| Crystal | Theory | Remark | φ_Bn [eV] |
|---|---|---|---|
| ErPt2 on 6H-SiC(0001) | ML-r2SCAN with HSE06 band edges | this method failed a lab check; 4f levels left out | 1.42 |
| Mn5Si3 on SiGe(001) | ML-r2SCAN with HSE06 band edges | this method failed a lab check | 0.67 |